Approximate values from a learned model for real and hypothetical materials (not calculations).

When diffusion of interstitial Hg in ordered Cd<sub>0.125</sub>Hg<sub>0.875</sub>Se (space group P2<sub>1</sub>) (ion charge: 2, path: the easiest) is calculated with ML-r²SCAN on a learned potential's paths, the migration barrier is 0.4 eV.

When Ni diffusion via vacancies in ZrNi (space group Pm-3m) (path: the easiest) is calculated with ML-r²SCAN on a learned potential's paths, the migration barrier is 0.9 eV.

We ran ML-HSE06 on a learned potential's paths on Ca diffusion via vacancies in Ca<sub>2</sub>SnO<sub>4</sub> (space group I4<sub>1</sub>/acd) (ion charge: 2, path: the easiest) and found that its migration barrier is 0.9 eV.

When O diffusion via vacancies in cubic double perovskite Ba<sub>2</sub>ZnUO<sub>6</sub> (ion charge: -2, path: the easiest) is calculated with ML-HSE06 on a learned potential's paths, the migration barrier is 0.6 eV.